Source of all values: a machine-learned model estimating the named method's output, not calculations or measurements. Some random noise has been added.

As for interstitial Al next to interstitial H in anatase TiO2 (I41/amd), the binding energy (isolated defects minus complex) for neutral pair from neutral constituents with estimated DFT-HSE06 comes out at -0.03 eV.
For a complex of one vacancy and one Sn and two In on adjoining lattice sites in diamond-cubic Ge (Fd-3m), the estimated DFT-HSE06 total binding energy (energy released on assembling the neutral cluster from isolated neutral defects) is 2.8 eV.
Estimated DFT-HSE06 predicts the binding energy (positive if they attract) (between neutral defects) for a substitutional iron impurity at the nitrogen site adjacent to a substitutional nickel impurity at the silicon site in sinoite (disilicon dinitride oxide) to be 3.12 eV.
Question: For an overlayer of RuAl(110) on W-terminated WC(0001) (tungsten carbide type) with B impurities at 1.3e15 cm⁻² at the buried interface (remark: not checked against measurements), what is the work of separation after relaxation in estimated DFT-r2SCAN? Answer: 4.39 J m⁻².
System: the interface between Au(001) and NaCl(001) (rock salt type) containing C at 6.5 atoms per nm² (remark: this method failed a lab check: a work of adhesion's change between two substrates); functional: estimated r²SCAN+rVV10; separation energy per unit area (after relaxation, impurity kept on the side that minimizes the energy): 0.25 J m⁻².
Method: estimated DFT-HSE06; property: binding energy (positive if they attract) (between neutral defects); structure: the H–Nb complex (H_O–Nb_Ge) in rutile GeO2; value: 1.1 eV.
Using estimated r²SCAN+rVV10, we find that the relaxed work of separation (impurity left on the energetically preferred surface) for AlN(10-10) (wurtzite type) covered first with 3/4 ML of B and then with Al(111) (remark: this method failed its lab check) is 2.8 J m⁻².
If estimated DFT-r2SCAN is used for the Zr interstitial at the boundary between Si(110) and a film of CaGe (CrB type) (remark: an idealized interface), the resulting bulk-to-interface transfer energy (dopant energy at the best interface site minus that in the semiconductor) is -1.1 eV.
The predicted interfacial work of separation (both surfaces relaxed, impurity retained by the one that binds it more strongly) for the interface between Zn(0001) and YF3(010) (β-YF3 type) containing B impurities at 5.4e14 cm⁻² (remark: not checked against measurements), using estimated DFT-r2SCAN, is 0.29 J m⁻².
What does estimated DFT-r2SCAN give for the dopant segregation energy of Cr at an interstitial site where Pd3B (relaxed from COD 1511295) meets Si(100) (remark: an idealized interface)? -2.0 eV.
Question: For a complex of C substituting for O and interstitial Cu in sinoite (Si<sub>2</sub>N<sub>2</sub>O), what is the E<sub>bind</sub> (neutral pair from neutral constituents, energy released on pairing) in estimated DFT-HSE06? Answer: 4.6 eV.
Next is the Zn-on-Si substitution at the interface between NiSi and SiGe(100) (remark: an idealized interface), where estimated DFT-r2SCAN puts the bulk-to-interface segregation energy at -1.1 eV.
The estimated DFT-r2SCAN prediction for the minimum segregation energy (interface minus semiconductor interior, at the most favourable site) of C at an interstitial site where Ta2Ni meets Si(111) (remark: an idealized interface) is -1.8 eV.
The value we adopt for the estimated DFT-HSE06 binding energy of the complex for neutral pair from neutral constituents (energy cost of separating the pair) of the W_i-Ta_Si associate in zincblende Si0.5Ge0.5 (F-43m, compositionally ordered alloy) is 1.5 eV.
If estimated DFT-HSE06 is used for a Fe–Ni defect pair (Feᵢ–Niᵢ) in Si-I, the resulting pair binding energy (isolated defects minus complex) for neutral pair from neutral constituents is 1.4 eV.
The estimated DFT-HSE06 result for the trap binding energy (last interstitial only, all species neutral, positive if trapped) of an extra Hf atom between lattice sites added to the InV cluster in diamond-cubic Ge (Fd-3m) is 2.6 eV.
Estimated DFT-HSE06 | F at an interstitial site paired with P on the Si site in zinc-blende SiGe (ordered alloy) | binding energy Eb for neutral pair from neutral constituents (positive means attraction) | about 1.5 eV
The estimated r²SCAN+rVV10 prediction for the work of separation of Sn(100) on ZnO(10-10) (wurtzite type) with H at a coverage of 1/4 ML trapped beneath the film (remark: this method failed a lab check: a work of adhesion's change between two substrates) is 0.7 J m⁻².
